Machine-learning estimates for real and hypothetical materials.

We ran ML-r²SCAN+U on Cl$_{3}$NiYb (No. 14) and found that its predicted energy gap is 0.65 eV.
When Sr2ZrIrO6 (P-31m) is calculated with ML-r²SCAN, the predicted energy gap is 0.00 eV.
We ran ML-r²SCAN on CoHfRh$_{2}$Sc$_{4}$ (No. 166) and found that its predicted energy gap is 0.00 eV.
When La$_{2}$UY (No. 123) is calculated with ML-r²SCAN, the predicted energy gap is 0.00 eV.
We ran ML-r²SCAN on CoGaRuZn (No. 119) and found that its predicted energy gap is 0.00 eV.
When CoS$_{6}$V$_{3}$ (No. 182) is calculated with ML-r²SCAN, the predicted energy gap is 0.00 eV.
We ran ML-r²SCAN on CaCo$_{4}$Cr$_{4}$LaScZr (No. 25) and found that its predicted energy gap is 0.00 eV.
We ran ML-r²SCAN+U on CsF$_{5}$V (No. 15) and found that its predicted energy gap is 1.77 eV.
We ran ML-r²SCAN on Mg$_{3}$Sc$_{9}$Sn$_{4}$Y$_{6}$ (No. 99) and found that its predicted energy gap is 0.00 eV.
When As$_{12}$Cu$_{8}$Fe (No. 12) is calculated with ML-r²SCAN, the predicted energy gap is 0.00 eV.
We ran ML-r²SCAN on Ca3AuZn8 (R3m) and found that its predicted energy gap is 0.00 eV.
We ran ML-r²SCAN+rVV10 on BaGe$_{2}$S$_{3}$ (No. 71) and found that its predicted energy gap is 0.88 eV.
When Al$_{18}$As$_{2}$Ba$_{3}$Co$_{3}$Ge$_{12}$W$_{2}$ (No. 65) is calculated with ML-PBEsol, the predicted energy gap is 0.00 eV.
We ran ML-r²SCAN+rVV10 on Ba$_{2}$Ga$_{2}$Pd$_{3}$ (No. 14) and found that its predicted energy gap is 0.00 eV.
We ran ML-r²SCAN+U on Li$_{4}$MoO$_{5}$ (No. 79) and found that its predicted energy gap is 3.18 eV.
We ran ML-r²SCAN on BaMoO2(SeO4) (P212121) and found that its predicted energy gap is 3.42 eV.